These calculated values have been blurred a little, so none is exact.

For reference, the approximate r2SCAN+rVV10 work of separation W_sep for β-MoTe2 (001)/hexagonal NbN (10-10) is 0.45 J/m2.
For a Cu–Sn defect pair (Cu_{i}–Sn_{Si}) in α-quartz silicon(IV) oxide (P3_221), the association energy for neutral pair from neutral constituents (energy cost of separating the pair) expected from approximate HSE06 is about 1.98 eV.
The unrelaxed W_sep that approximate r2SCAN+rVV10 assigns to 1L-WS2 on a Ru (11-20) electrode is about 1.25 J/m2.
Within the approximate r2SCAN+rVV10 with HSE06 band edges approximation, the valence band offset of Ba2ZrS4 with respect to La2Hf2O7 for the Ba2ZrS4 (110)/La2Hf2O7 (110) interface takes the value 1.76 eV.
Turning to a H–S defect pair (H_{i}–S_{As}) in CuAu-I ordered InGaAs2 (P-4m2, chemically ordered alloy), the approximate HSE06 association energy for neutral pair from neutral constituents (energy cost of separating the pair) amounts to 0.2 eV.
This section concerns a vacancy–Zn defect pair (V_{O}–Zn_{Sn}) in cassiterite (tin(IV) oxide), whose association energy for neutral pair from neutral constituents (energy cost of separating the pair) in approximate HSE06 is 5.25 eV.
Entry for P substituting for Ge in the amorphous Ti0.50(Si,Ge)0.50 contact film on Si0.5Ge0.5 (site 6 with 5 Ti, 1 Ge and 1 Si neighbors, wide sample 4): approximate HSE06 (VASP, unrelaxed, spin: True) n-SBH change = 0.1 eV.
Our approximate r2SCAN+rVV10 with HSE06 band edges estimate of the conduction band offset of Cs2HgO2 with respect to In4Se3 for the Cs2HgO2 (101)/In4Se3 (010) interface is 1.00 eV.
We report the approximate dielectric-dependent hybrid+SOC valence band offset of YScO3 with respect to SrSnO3 for YScO3/SrSnO3, strained to YScO3 (001) as about 1.0 eV.
At the approximate r2SCAN+rVV10 with HSE06 band edges level, the conduction band offset of BiOBr with respect to VFeSb for the BiOBr (001)/VFeSb (110) interface is -0.96 eV.
